Task: estimate the ML-r2SCAN+rVV10 result for amorphous tantalum silicon barium germanium oxide (Si/(Ta+Si+Ba+Ge) = 0.36, Ba/(Ta+Si+Ba+Ge) = 0.24, Ge/(Ta+Si+Ba+Ge) = 0.03) (remark: a learned potential made the glass).
Answer: mass per unit volume 5.36 g/cc